Estimates, from a fitted model

# ML-estimated elastic modulus [gigapascals]; ML-estimated formation enthalpy [eV atom⁻¹]; ML-estimated atomic volume [Å³]; ML-estimated Debye temperature θ_D [K]; ML-estimated bulk modulus B [GPa]
CdKNi₂Sb₂ is 57, -0.30, 23.7, 207, 45.1
La₀.₉Eu₀.₁ is 35.0, -0.05, 38.7, 138, 24.8
Nb₆Ru₇ is 180, -0.20, 15.69, 326, 244
GeYb is 94, -0.81, 22.5, 237, 70
C₃FeHfW is 390, -0.35, 10.38, 512, 286
Ti0.36Ta0.4257Nb0.0043V0.21N (Fm-3m) is 428, -1.43, 9.99, 599, 306
Ti0.5Ir0.5C2 is 255, -0.07, 10.54, 487, 209
Sc₀.₉₂Yb₁.₀₈Si₂O₇ is 199, -3.51, 12.07, 551, 157
Tl₀.₆B₀.₄ is 40.4, 0.40, 20.0, 134, 51
Nb₀.₄₉Mn₂.₅₁ is 200, -0.10, 13.30, 420, 132
Na7MoCl3O5 is 46.8, -2.02, 16.88, 328, 33.7
B₄Rh₂Ta is 340, -0.49, 9.74, 506, 278
Ga₂GeS is 85, -0.43, 22.0, 319, 68
B₃N₆RbSr₄ is 78, -1.18, 16.71, 342, 69
Eu2Nb3Bi3O15 is 138, -2.62, 13.51, 353, 108
Zr0.39Nb0.61C is 472, -0.89, 11.68, 747, 264
AlMg3As is 76, -0.37, 20.8, 382, 51
HoPtZn is 99, -0.94, 19.23, 220, 109
Sn₀.₁Mg₀.₉Ni₃C₀.₉₀₇ is 157, -0.16, 11.09, 302, 161
SmAl₁.₀₁₈₅Ga₀.₀₃₁₅Ge₀.₉₆ is 131, -0.72, 21.4, 394, 85
LaAs₀.₇₅P₀.₂₅ is 98, -1.70, 28.6, 273, 79
GdAl6 is 105, -0.28, 19.20, 404, 74
Al₀.₉₅N₀.₀₅Cr₂B₂ (Cmmm) is 350, -0.40, 9.54, 788, 192
Co₀.₉₅Cr₀.₀₅ is 211, 0.03, 11.21, 460, 181
Pd23Ge50 is 95, -0.33, 17.01, 254, 119
K4B2O5 is 39.5, -2.34, 15.79, 328, 38.8
Ti₀.₁₁Nb₀.₈₉C is 494, -0.75, 11.00, 802, 294
Co₁₂Ti (I4/mmm) is 215, -0.09, 11.51, 443, 182
Ag₂.₈₅Pd₀.₁₅Sn is 73, -0.07, 18.34, 200, 90
Cu₃NiO is 135, -0.34, 11.06, 309, 136
Ba₀.₉₂Ni₄Sb₈.₅Sn₃.₅ is 109, -0.32, 23.5, 263, 78
Hf0.8Nb0.2N is 408, -1.81, 11.32, 463, 277